Sr₅MnS₆ (312̄) surface in C2/m / ML-r²SCAN / surface energy per unit area 0.43 J m-2
cubic niobium nitride (100)/orthorhombic copper diselenide (101) junction / ML-r2SCAN+rVV10 (remark: this method failed a lab check) / ideal work of separation 1.73 J m-2
Sr₃As₄S₉ in Pna2₁, Sr vacancy migration, ion charge: 2, path: the easiest / ML-HSE06 on a learned potential's paths / migration barrier Em 0.91 eV
Ba₂WO₅ in Pna2₁ / ML-DD-RSH-CAM with spin-orbit coupling / estimated band-gap energy 5.76 eV
Al₄(Mo₂Te₆)₃ in C2, Mo monovacancy (V_Mo) / ML-r2SCAN+rVV10 with HSE06 band edges (remark: further charges may be stable) / trap level Et − Ev (0/-1) 0.58 eV
Sc₁₂RuTa₃O₂₈ in P2 / ML-HSE / estimated band-gap energy 2.97 eV
AgC3O5N5 in P21/c / ML-r2SCAN, with HSE06's ε∞ / static relative permittivity 5.11
CaTcF₆ in P312 / ML-HSE / electronic dielectric constant 2.15